Machine-learning estimates, not calculations

monoclinic Ga2O3, titanium–titanium defect pair (Ti(Ga)–Ti(Ga)) by estimated hybrid DFT (HSE06) => binding energy of the complex for E_F at midgap (energy cost of separating the pair) -0.31 eV
Si, tellurium–lithium defect pair (Te(Si)–Li(i)) by ML-hybrid DFT (HSE06) (remark: shallow levels aren't counted) => trap level E_t − E_v (+2/+3) 0.23 eV
GaN, vacancy–copper defect pair (V(Ga)–Cu(i)) by ML-hybrid DFT (HSE06) => binding energy of the complex for neutral pair from neutral constituents (energy cost of separating the pair) 5.36 eV
TaN in P-6m2, Pt migration by the vacancy mechanism, WC-type, on N's site, paired with a vacancy of N by ML-predicted DFT (r2SCAN) => migration barrier 4.99 eV
cubic Y2O3 in Ia-3, Sn on Y's site next to interstitial Ni by ML-estimated hybrid DFT (HSE06) (remark: shallow levels aren't counted) => trap depth E_c − E_t (−2/−1) 0.47 eV
alpha-Al2O3 in R-3c, interstitial Be next to interstitial H by ML-estimated hybrid DFT (HSE06) (remark: shallow levels aren't counted) => trap level E_t − E_v (+1/+3) 3.87 eV
GaSb, interstitial germanium diffusion, neutral charge state by estimated DFT (r2SCAN) => migration barrier 0.64 eV
2H-MoS2 in #194, scandium–vacancy defect pair (Sc(Mo)–V(S)) by ML-hybrid DFT (HSE06) => binding energy of the complex for neutral pair from neutral constituents (energy cost of separating the pair) 0.49 eV
C in #227, germanium–vacancy pair (Ge(C)–V(C)) by ML-estimated hybrid DFT (HSE06) => binding energy of the complex for Ge(C) (q = 0) + V(C) (q = 0) → (Ge(C)-V(C)) (q = 0) (energy cost of separating the pair) 6.32 eV
HfSiO4 in I41/amd, Cu on Hf's site next to Y on Hf's site by estimated hybrid DFT (HSE06) (remark: shallow levels aren't counted) => trap depth E_c − E_t (−4/−3) 3.46 eV
sinoite (Si2N2O), hydrogen–manganese defect pair (H(i)–Mn(i)) by estimated hybrid DFT (HSE06) => binding energy of the complex for H(i) (q = -1) + Mn(i) (q = -1) → (H(i)-Mn(i)) (q = -2) (energy cost of separating the pair) -0.2 eV
β-Si3N4, carbon–carbon defect pair (C(Si)–C(i)) by ML-predicted hybrid DFT (HSE06) (remark: shallow levels aren't counted) => trap level E_t − E_v (−1/0) 3.59 eV
4H-SiC in #186, tin–silicon defect pair (Sn(Si)–Si(i)) by ML-hybrid DFT (HSE06) (remark: shallow levels aren't counted) => trap level E_t − E_v (−1/0) 2.83 eV
bixbyite In2O3 in Ia-3, interstitial Fe next to interstitial In by surrogate hybrid DFT (HSE06) => binding energy of the complex for Fe(i) (q = +2) + In(i) (q = +3) → (Fe(i)-In(i)) (q = +5) (energy cost of separating the pair) -1.51 eV
GaAs, nitrogen–oxygen defect pair (N(i)–O(i)) by ML-estimated hybrid DFT (HSE06) => binding energy of the complex for N(i) (q = +1) + O(i) (q = 0) → (N(i)-O(i)) (q = +1) (energy cost of separating the pair) 0.99 eV
CdTe, interstitial antimony diffusion, 1+ charge state by ML-predicted DFT (r2SCAN) => migration barrier 0.56 eV
bixbyite Sc2O3 in #206, diffusion of the Hf(Sc)-V(Sc) complex, 2- charge state by ML-predicted DFT (r2SCAN) => migration barrier 3.01 eV
AlN, scandium–yttrium defect pair (Sc(Al)–Y(Al)) by ML-hybrid DFT (HSE06) => binding energy of the complex for Sc(Al) (q = 0) + Y(Al) (q = +1) → (Sc(Al)-Y(Al)) (q = +1) (energy cost of separating the pair) 0 eV
alpha-quartz SiO2 in P3221, vacancy of Si next to interstitial vanadium (V, which isn't a vacancy) by ML-predicted hybrid DFT (HSE06) => binding energy of the complex for V(Si) (q = -2) + vanadium(i) (q = +1) → (V(Si)-vanadium(i)) (q = -1) (energy cost of separating the pair) 6.39 eV
YOF in R-3m, Nb migration by the interstitial mechanism, rhombohedral, charge 0 by ML-DFT (r2SCAN) => migration barrier 1.55 eV
monoclinic ZrO2 in #14, interstitial vanadium diffusion, 5+ charge state by surrogate DFT (r2SCAN) => migration barrier 1.97 eV
hexagonal BN in #194, interstitial platinum diffusion, 2+ charge state by ML-predicted DFT (r2SCAN) => migration barrier 0.57 eV
HfZrO4 in #7, tungsten–iron defect pair (W(Zr)–Fe(i)), ordered arrangement of the alloy atoms by ML-hybrid DFT (HSE06) (remark: shallow levels aren't counted) => trap level E_t − E_v (−4/−3) 5.29 eV
Cu2O in #224, calcium–iron defect pair (Ca(Cu)–Fe(Cu)) by ML-hybrid DFT (HSE06) => binding energy of the complex for Ca(Cu) (q = +1) + Fe(Cu) (q = +1) → (Ca(Cu)-Fe(Cu)) (q = +2) (energy cost of separating the pair) -0.16 eV
α-CaF2, scandium–tantalum defect pair (Sc(Ca)–Ta(Ca)) by ML-estimated hybrid DFT (HSE06) => binding energy of the complex for Sc(Ca) (q = +1) + Ta(Ca) (q = 0) → (Sc(Ca)-Ta(Ca)) (q = +1) (energy cost of separating the pair) 0.44 eV
anatase TiO2 in #141, interstitial fluorine diffusion, 1- charge state by ML-DFT (r2SCAN) => migration barrier 0.53 eV
rutile GeO2, scandium–vacancy defect pair (Sc(Ge)–V(O)) by ML-predicted hybrid DFT (HSE06) (remark: shallow levels aren't counted) => trap level E_t − E_v (−1/+1) 2.98 eV
diamond-cubic Ge in Fd-3m, P on Ge's site next to interstitial Fe by estimated hybrid DFT (HSE06) => binding energy of the complex for E_F at the VBM (energy cost of separating the pair) -0.27 eV
ZnTe, sodium–fluorine defect pair (Na(Zn)–F(i)) by ML-estimated hybrid DFT (HSE06) => binding energy of the complex for Na(Zn) (q = -1) + F(i) (q = 0) → (Na(Zn)-F(i)) (q = -1) (energy cost of separating the pair) 0.41 eV
o-HfO2 in #29, aluminum–oxygen defect pair (Al(Hf)–O(i)) by ML-estimated hybrid DFT (HSE06) (remark: shallow levels aren't counted) => trap level E_t − E_v (−1/0) 1.43 eV
Y3Al5O12 in Ia-3d, In migration by the interstitial mechanism, garnet, charge +1 by ML-hybrid DFT (HSE06) => migration barrier 0.82 eV
ZnSe, tungsten–tungsten defect pair (W(Zn)–W(Zn)) by ML-predicted hybrid DFT (HSE06) => binding energy of the complex for W(Zn) (q = +1) + W(Zn) (q = +1) → (W(Zn)-W(Zn)) (q = +2) (energy cost of separating the pair) 0.2 eV